Machine-learning estimates, not calculations

{"formula": "film of Mo3B2(201) on YSi(010)", "xc": "ML-estimated r2SCAN+rVV10", "ideal work of separation [J/m2]": 2.56}
{"formula": "film of ZrW2(111) on Zr2Si(001)", "xc": "ML-estimated r2SCAN+rVV10", "ideal work of separation [J/m2]": 4.72}